Values estimated by a neural network for real and hypothetical materials (not simulated directly)

ML-HSE run on (010)-oriented triclinic Bi2SrB4O10 surface (P-1), from the bulk band edges finished: ionization potential = 6.65 eV
ML-HSE run on (001)-oriented tetragonal PbRb2P4O12 surface (I-4), from the bulk band edges finished: ionization potential = 7.45 eV